Q: What does ML-r2SCAN+rVV10 give for the (0 1 1) facet of InB<sub>7</sub>N<sub>8</sub> (Cccm)?
A: The tensile surface stress averaged over directions is 0.3 N/m.

Task: estimate the ML-DFT-r2SCAN result for the (0 0 1) facet of CrCo<sub>3</sub>As<sub>4</sub> (Pm).
Answer: tensile surface stress averaged over directions 1.2 N/m